According to ML-r2SCAN+U, MoYCa₂O₆(010) (space group No. 12) (from the bulk band edges) has an ionization potential (IP) of 4.19 eV.